Machine-learning estimates, not calculations

compound, space group, case, method, remark, result
4H-SiC, P63mc, B occupying one C site paired with a single K interstitial at nearest-neighbour distance, estimated HSE06, shallow levels aren't counted, (+1/0) level measured from the valence band maximum 0.26 eV
cubic Sc2O3, Ia-3, interstitial Cu beside Te on the O site, ML-predicted HSE06, -, binding energy (positive if they attract) (between neutral defects) 0.71 eV
silicon, -, Se_Si-Li_i complex, ML-HSE06, -, pair binding energy (Se_Si(0) + Li_i(+1) + e⁻ → Se_Si–Li_i(0)) 0.54 eV
rutile SnO2, -, Be on the Sn sublattice as a nearest neighbour of an extra Ni atom between lattice sites, ML-predicted HSE06, -, binding energy (positive if they attract) (Be_Sn(0) + Ni_i(+2) → Be_Sn–Ni_i(+2)) 2.37 eV
HfZrO4, Pc, "nearest-neighbour configuration of Fe on the Hf sublattice and a single W atom replacing Hf, an ordered alloy", estimated HSE06, shallow levels aren't counted, -2/-3 level relative to the VBM 4.95 eV
sapphire (Al2O3), -, nearest-neighbor pair of a hydrogen interstitial and interstitial beryllium, ML-HSE06, -, stabilization energy of the pair in Be_i(0) + H_i(-1) → Be_i–H_i(-1) 0.58 eV
polar orthorhombic HfO2, -, interstitial P [-3], ML-predicted r2SCAN, -, migration barrier 1.23 eV
"zircon, ZrSiO4", -, vacancy of Si next to interstitial Be, estimated HSE06, shallow levels aren't counted, position of the +2/+1 level above the VBM 1.02 eV
wurtzite GaN, -, As_N-Na_Ga complex, ML-predicted HSE06, -, charge-conserving binding energy for As_N(0) + Na_Ga(0) → As_N–Na_Ga(0) 1.5 eV
C, Fd-3m, Li interstitial next to the As_C substitutional defect, surrogate HSE06, -, binding energy (positive if they attract) (As_C(+1) + Li_i(-1) → As_C–Li_i(0)) 3.27 eV
monoclinic ZrO2, P21/c, substitutional Ge on the Zr sublattice next to a Li atom at an interstitial site, surrogate HSE06, shallow levels aren't counted, ε(+1/-1) above the valence band maximum 3.55 eV
zinc-blende ZnSe, -, vacancy-mediated In_Zn (V_Zn partner) [-1], estimated r2SCAN, -, migration barrier 1.49 eV
bixbyite In2O3, -, Te substituting for O beside Fe replacing an In atom, ML-HSE06, shallow levels aren't counted, (+2/+1) level measured from the valence band maximum 1.39 eV
InP, F-43m, "Ru migration by the interstitial mechanism, zinc-blende, charge +4", ML-predicted HSE06, -, diffusion barrier 2.19 eV
bulk hexagonal BN, -, nearest-neighbor pair of interstitial Cu and Cl at a N site, estimated HSE06, shallow levels aren't counted, +1/0 ionization level above the VBM 4.54 eV
zinc-blende GaP, -, +2 state of interstitial Be atoms, estimated r2SCAN, -, kinetic barrier to long-range diffusion 0.83 eV
wurtzite BeO, -, Mg_Be-F_i pair, ML-HSE06, -, E_B (neutral) 0.71 eV
ZrN, -, "mobile interstitial B, rock-salt", ML-predicted r2SCAN, -, long-range migration barrier 1.5 eV
cubic Y2O3, Ia-3, substitutional Ba on the Y sublattice paired with Zr in place of one Y atom, ML-HSE06, -, binding energy of the pair in charge state +2 0.1 eV
β-Ga2O3, -, substitutional N on the O sublattice beside a Br_O substitution, ML-predicted HSE06, -, charge-conserving binding energy for Br_O(+1) + N_O(+3) → Br_O–N_O(+4) -1.36 eV
"SiGe, ordered as zinc blende (the real alloy is random)", -, nearest-neighbor pair of a K_i interstitial and B in place of one Si atom, ML-predicted HSE06, -, complex binding energy for total charge 0 0.36 eV
wurtzite AlN, -, Fe_Al-Zr_Al complex, estimated HSE06, shallow levels aren't counted, energy of the -1/-2 transition above the valence band top 5.51 eV
fluorite CaF2, -, Ni_Ca-K_i pair, estimated HSE06, -, E_B (neutral) 3.94 eV
zinc-blende CdTe, F-43m, "I on Te's site next to interstitial vanadium (V, which isn't a vacancy)", estimated hybrid DFT (HSE06), -, "binding energy Eb (n-type limit, EF = Ec, positive if bound) 0.33 eV"
hexagonal La2O3, -, Hf on the La site paired with a Hf_La substitution, ML-predicted HSE06, -, energy released by the reaction Hf_La(-1) + Hf_La(0) → Hf_La–Hf_La(-1) 0.45 eV
rutile TiO2, P42/mnm, Cu_Ti-I_O pair, surrogate HSE06, -, binding energy associated with Cu_Ti(-1) + I_O(+1) → Cu_Ti–I_O(0) 1.05 eV
Ge, -, "Mn(i), q = 0, diamond-cubic", ML-estimated r2SCAN, -, energy barrier for diffusion (excluding formation) 0.31 eV
Al, -, "Ti_Al + V_Al complex, fcc", ML-r2SCAN, -, energy barrier for diffusion (excluding formation) 1.58 eV
α-quartz SiO2, -, Li at a site normally held by Si adjacent to the Ge-on-Si substitution, surrogate HSE06, -, binding energy evaluated at the conduction band's bottom -0.39 eV
orthorhombic Si2N2O, -, interstitial C in charge state 0, estimated r2SCAN, -, migration barrier 2 eV
"hafnon, HfSiO4", -, niobium on the hafnium site beside a Be_Hf substitution, ML-predicted HSE06, shallow levels aren't counted, ε(-1/-2) referenced to the valence band edge 4.44 eV
rhombohedral LaAlO3, R-3c, O_La-Ta_Al complex, estimated HSE06, -, fixed-charge binding energy (q = -5) 1.9 eV